Learned estimates of DFT results for materials that may not exist (not simulated directly):

SnFeAg<sub>2</sub>Se<sub>2</sub>S<sub>2</sub> (C2)
functional: ML-r2SCAN+rVV10
energy spacing of the two uppermost valence bands: 0.15 eV

MgBa<sub>3</sub>Ge<sub>2</sub> (Cm)
functional: ML-r²SCAN
energy spacing of the two uppermost valence bands: 0.18 eV

CH3Cl3Pb (P63/mmc)
functional: ML-r2SCAN+rVV10
energy spacing of the two uppermost valence bands: 0.18 eV

Tl<sub>3</sub>SbS<sub>3</sub> (Pbca)
functional: ML-r2SCAN+rVV10
energy spacing of the two uppermost valence bands: 0.00 eV

C<sub>10</sub>H<sub>8</sub>N<sub>4</sub>O<sub>6</sub>Pb (C2/c)
functional: ML-r2SCAN+rVV10
energy spacing of the two uppermost valence bands: 0.00 eV

Ag<sub>3</sub>GaRb<sub>2</sub>F<sub>12</sub> (Imm2)
functional: ML-r²SCAN
energy spacing of the two uppermost valence bands: 0.11 eV

MgCa<sub>2</sub>Br<sub>6</sub> (P2<sub>1</sub>/c)
functional: ML-r2SCAN+rVV10
energy spacing of the two uppermost valence bands: 0.00 eV

C<sub>10</sub>H<sub>16</sub>K<sub>4</sub>N<sub>2</sub>O<sub>10</sub> (P-1)
functional: ML-r2SCAN+rVV10
energy spacing of the two uppermost valence bands: 0.01 eV

ordered Ba<sub>0.5</sub>Ca<sub>0.5</sub>F<sub>2</sub> (R-3m)
functional: ML-r²SCAN
energy spacing of the two uppermost valence bands: 0.01 eV

Ge<sub>10</sub>H<sub>16</sub>Cl<sub>6</sub>O<sub>6</sub> (P2<sub>1</sub>/c)
functional: ML-r2SCAN+rVV10
energy spacing of the two uppermost valence bands: 0.00 eV

As<sub>3</sub>PoCl<sub>7</sub> (P3m1)
functional: ML-r2SCAN+rVV10
energy spacing of the two uppermost valence bands: 0.06 eV

Ga<sub>2</sub>In<sub>2</sub>Te<sub>3</sub>Se<sub>3</sub> (P-1)
functional: ML-r2SCAN+rVV10
energy spacing of the two uppermost valence bands: 0.13 eV